# Neural-network predictions for materials that may not exist

When H<sub>i</sub> in ordered In<sub>1.5</sub>Ga<sub>0.5</sub>S<sub>3</sub> (space group R-3) is calculated with ML-DD-RSH-CAM (remark: further charges may be stable), the transition level above valence band (+1/0) is 2.05 eV.
When Cl<sub>S</sub> in SrS<sub>3</sub> (space group P-42<sub>1</sub>m) is calculated with ML-r2SCAN+rVV10 with HSE06 band edges (remark: further charges may be stable), the transition level above valence band (+1/0) is 0.71 eV.
When V<sub>P</sub> in chalcopyrite MgGeP<sub>2</sub> is calculated with ML-HSE06 (remark: further charges may be stable), the transition level above valence band (+1/0) is 0.72 eV.
We ran ML-DD-RSH-CAM on Cr<sub>Sn</sub> in Bi<sub>2</sub>SnAl<sub>4</sub>Te<sub>10</sub> (space group Aem2) (remark: further charges may be stable) and found that its transition level above valence band (+1/0) is 0.08 eV.
We ran ML-HSE06 on Te<sub>Al</sub> in AlAgTe<sub>2</sub> (space group I-42d) (remark: further charges may be stable) and found that its transition level above valence band (+1/0) is 0.57 eV.
We ran ML-DD-RSH-CAM on La<sub>Ba</sub> in Al<sub>4</sub>Bi<sub>2</sub>BaO<sub>10</sub> (space group P2<sub>1</sub>/c) (remark: further charges may be stable) and found that its transition level above valence band (+1/0) is 4.83 eV.
We ran ML-r2SCAN with HSE06 band edges on Al<sub>Ti</sub> in CdTi<sub>4</sub>As<sub>6</sub>O<sub>24</sub> (space group P-1) (remark: further charges may be stable) and found that its transition level above valence band (+1/0) is 0.91 eV.
When H<sub>O</sub> in TiSnO<sub>4</sub> (space group P-1) is calculated with ML-r2SCAN with HSE06 band edges (remark: further charges may be stable), the transition level above valence band (+1/0) is 3.57 eV.
When C<sub>Se</sub> in Rh<sub>2</sub>Ge<sub>3</sub>Se<sub>3</sub> (space group R-3) is calculated with ML-DD-RSH-CAM (remark: further charges may be stable), the transition level above valence band (+1/0) is 0.01 eV.
We ran ML-HSE06 on Si<sub>Ga</sub> in Ga<sub>5</sub>La<sub>3</sub>O<sub>12</sub> (space group Ia-3d) (remark: further charges may be stable) and found that its transition level above valence band (+1/0) is 4.97 eV.
When Sb on Ge's site in Ge (space group P63/mmc) is calculated with ML-r2SCAN with HSE06 band edges (remark: further charges may be stable), the transition level above valence band (+1/0) is 0.48 eV.
When interstitial H in In3GaAs4 (space group P-43m) is calculated with ML-DD-RSH-CAM (remark: further charges may be stable), the transition level above valence band (+1/0) is 0.63 eV.
When O<sub>i</sub> in MoNbAlO<sub>7</sub> (space group P-1) is calculated with ML-r2SCAN with HSE06 band edges (remark: further charges may be stable), the transition level above valence band (+1/0) is 1.72 eV.
When Mg<sub>Cu</sub> in CuYCaTeSe<sub>2</sub> (space group Cmcm) is calculated with ML-r2SCAN+rVV10 with HSE06 band edges (remark: further charges may be stable), the transition level above valence band (+1/0) is 1.39 eV.
When O on Al's site in Ba3Al2F12 (space group Pnnm) is calculated with ML-DD-RSH-CAM (remark: further charges may be stable), the transition level above valence band (+1/0) is 4.16 eV.
We ran ML-HSE06 on Tb<sub>Cd</sub> in Cd<sub>3</sub>Ba<sub>2</sub>Se<sub>5</sub> (space group I-4m2) (remark: further charges may be stable; 4f levels left out) and found that its transition level above valence band (+1/0) is 1.94 eV.